Approximate values from a learned model for materials that may not exist (not simulated directly)

We ran ML-DFT (r2SCAN) on PrGeO(0001) surface (space group R3̄m) and found that its surface energy is 0.91 J/m2.

When glassy Co₉Fe₆₁P₃₀ is calculated with ML-DFT (r2SCAN) (remark: a learned potential made the glass), the formation energy is -0.18 eV/atom.

When NbRuSb(100)/BaSnO₃(110) is calculated with ML-r²SCAN+rVV10 with HSE06 band edges, the valence offset (film less substrate) is 2.60 eV.

We ran ML-hybrid DFT (HSE06) on Ruddlesden–Popper Sr₂FeO₃F(001) surface (from the bulk band edges) and found that its ionization potential is 4.68 eV.

We ran ML-DFT (r2SCAN) on ZrCrAl (space group Imma) and found that its formation energy is -0.30 eV/atom.

When Ba₄Hf₃In₂Pd₆ (space group P3m1) is calculated with ML-DFT (r2SCAN), the bulk modulus is 44.7 GPa.

We ran ML-HSE06+D3 on KHo₄Tl₃Te₈ (space group P2₁/m) (remark: 4f levels left out) and found that its estimated band gap is 1.26 eV.

When amorphous Si32Sb20As6W42 is calculated with ML-DFT (r2SCAN) (remark: a learned potential made the glass), the static dielectric constant is 19.4.

When IrSbSe₄ (space group C2/m) is calculated with ML-DFT (r2SCAN) (remark: without LO-TO splitting), the highest zone-center phonon is 240 cm-1.

We ran ML-DFT (r2SCAN) on BaGaS₂F (space group P2₁/m) (at 300 kelvin) and found that its isotopically pure lattice thermal conductivity is 2.14 W/(m K).

We ran ML-DFT (r2SCAN) on Cd₄Si₄Te₃Se₈S (space group C222₁) and found that its electron effective mass is 0.269 m_e.

We ran ML-DFT (r2SCAN) on sulfur dissolved at low concentration in Ti (space group P6₃/mmc) and found that its heat of solution from its element is -1.33 eV.